Estimates for ideal, clean interfaces

| Compound | Theory | Remark | W_sep [J m-2] |
|---|---|---|---|
| HfGeO4(001)/Ti(0001) interface | estimated r²SCAN+rVV10 | this method failed a lab check: a work of adhesion's change between two substrates | 4.2 |
| Pm-3m YbPd(110) on Cmcm Nb2B3(010) | estimated r²SCAN+rVV10 | - | 2.6 |
| hexagonal Sm(0001) on hexagonal NbAu2(11-20) | estimated r²SCAN+rVV10 | - | 3.4 |
| cubic ZrB12(111) on trigonal HfTe2(0001) | estimated r²SCAN+rVV10 | - | 0.5 |